Neural-network predictions (not calculations).

SrZn3P4O16 (P-4m2) / ML-DFT (r2SCAN) / heat of formation: -2.0 eV atom⁻¹
SnAu2O5 (P-1) / ML-r2SCAN+rVV10 / heat of formation: -0.7 eV atom⁻¹